Machine-learning estimates, not calculations

[ML-predicted r²SCAN+rVV10] V₃Sn (100) grown on MoB (001): work of separation = 4.08 J/m²
[ML-predicted r²SCAN+rVV10] P63/m Nb3Se4(10-10) on Fm-3m Ca(100): work of separation = 1.52 J/m²
[ML-predicted r²SCAN+rVV10] TiRu (111) grown on Ni₃Si (111): work of separation = 4.28 J/m²
[ML-predicted r²SCAN+rVV10] Pm-3m TiRu(111) on Pmn21 TaIrTe4(001): work of separation = 2 J/m²